Surrogate-model predictions (not calculations).

* amorphous SiAlLaON (24.2 at.% Si, 8.1 at.% Al, 4.4 at.% La, 55.7 at.% O and 7.6 at.% N): ML-DFT-r2SCAN (remark: a learned potential made the glass) per-atom formation energy -2.80 eV/atom
* MnZnO2 (space group P2/m), (001)-oriented surface: ML-DFT-r2SCAN E_vac − E_VBM 4.40 eV
* MnTe (space group P63mc), (21-30) surface, from the bulk band edges: ML-DFT-HSE06 E_vac − E_VBM 6.29 eV
* Y9Cu3Te16Mo3W (space group P-43m), neutral vacancy on the Cu sublattice (V_{Cu}), Cu-rich: ML-r2SCAN+rVV10 E_form 0.10 eV
* amorphous Al63Ni24Si13 oxynitride with 50% N: ML-r2SCAN+rVV10 (remark: a learned potential made the glass) E 175 GPa
* 3C-SiC(100) with a TaSn2 overlayer: ML-r2SCAN with HSE06 band edges (remark: this method failed a lab check) Schottky barrier height for electrons 0.45 eV
* Mg16Hf7SnTe32 (space group C2): ML-r2SCANh estimated band-gap energy 1.38 eV
* Co(0001)/Al-terminated 211 MAX-structured V2AlC(0001) stack: ML-r2SCAN+rVV10 (remark: this method failed a lab check) ideal work of separation (W_sep) 4.07 J m⁻²
* diamond(110) with a ScIr overlayer: ML-r2SCAN with HSE06 band edges (remark: this method failed a lab check) Schottky barrier height for electrons 4.29 eV
* InAlP2(110) with a Zr2Si overlayer: ML-DFT-r2SCAN interfacial energy γ 0.25 J m⁻²
* orthorhombic Ti6Ge5(110) with a H-phase Ti2AlN(0001) overlayer: ML-r2SCAN+rVV10 (remark: this method failed a lab check) separation work 4.27 J m⁻²
* C8H14Bi2O7 (space group P-1): ML-r2SCAN+rVV10 m_h* 4.1 m_e
* Ca2MgNi4P3 (space group P-4m2): ML-DFT-r2SCAN modulus of rigidity (G) 57 GPa
* Rh8Zn (space group I4/mmm): ML-DFT-r2SCAN estimated band-gap energy 0.00 eV
* Cd2GaAsS2 (space group Cmc2_1): ML-r2SCAN+rVV10 bulk modulus 66 GPa
* Bi2PdHfSe6 (space group P21): ML-DFT-HSE06 estimated band-gap energy 0.92 eV